Surrogate-model predictions

Within ML-estimated r2SCAN+rVV10, BaSiO₃(001) with a Pd₂Si(112̄1) overlayer (remark: this method failed a lab check: work of separation) is found to have a work of separation (WoS) of 1.15 J/m2.
Within ML-estimated r2SCAN+rVV10, Pm-3m MgAu(110) on Fm-3m YB12(110) is found to have a work of separation (WoS) of 2.16 J/m2.